Estimated by a model fitted to DFT

{"formula": "Nb3Se4(10-10)/TiAl(101)", "xc": "ML-predicted r2SCAN+rVV10", "work of separation [J/m²]": 1.9}